ML estimates for real and hypothetical materials (not simulated directly)

Formula	Space group	System	Functional	Activation barrier for hopping [eV]
Fe1 Ni1 Sc1 Si2	I-4m2	migration of the Si vacancy, path: the easiest	ML-r²SCAN on a learned potential's paths	1.22
C4 Lu3 Ni1	Immm	migration of the C vacancy, path: the easiest	ML-r²SCAN on a learned potential's paths	2.50
ordered In0.75Al0.25As	P-43m	migration of the In vacancy, ion charge: 3, path: the easiest	ML-HSE06 on a learned potential's paths	1.59
LiBiAs2O7	C2	Li migration by the vacancy mechanism, charge: 1, path: the easiest	ML-r²SCAN on a learned potential's paths	0.96
In2 P4 Si1 Zn1	I-4	migration of the Zn vacancy, ion charge: 3, path: the easiest	ML-r²SCAN+rVV10 on a learned potential's paths	1.79
Ca2ZrGeO6	Fm-3m	Ca migration by the interstitial mechanism, charge: 2, path: the easiest	ML-HSE06 on a learned potential's paths	0.79
ordered YAs0.2P0.8	Immm	migration of the Y vacancy, path: the easiest	ML-r²SCAN on a learned potential's paths	2.49
quicklime (CaO)	Fm-3m	migration of the O vacancy, ion charge: -2, path: the easiest	ML-HSE06 on a learned potential's paths	1.95
thallium (Tl)	Fm-3m	Tl hopping between interstitial positions, path: the easiest	ML-HSE06 on a learned potential's paths	0.01
strontium samarium oxide (SrSm2O4)	Cmcm	migration of the Sr vacancy, ion charge: 2, path: the easiest	ML-HSE06 on a learned potential's paths	1.16
Hf1 Sn1	Pnma	Sn hopping between interstitial positions, path: the easiest	ML-r²SCAN on a learned potential's paths	0.46
zinc telluride (ZnTe)	P63mc	migration of the Zn vacancy, ion charge: 2, path: the easiest	ML-HSE06 on a learned potential's paths	1.21
Ba2 O7 Sb2	Cmc21	migration of the Ba vacancy, ion charge: 2, path: the easiest	ML-HSE06 on a learned potential's paths	1.71
Cr2 In1 Mn1 O6	P1	migration of the Mn vacancy, ion charge: 3, path: the easiest	ML-HSE06 on a learned potential's paths	1.81
Sb2O3	R-3m	Sb migration by the vacancy mechanism, charge: 3, path: the easiest	ML-HSE06 on a learned potential's paths	0.87
MgBiCuTe2S	Cmcm	Cu migration by the vacancy mechanism, charge: 1, path: the easiest	ML-r²SCAN on a learned potential's paths	0.50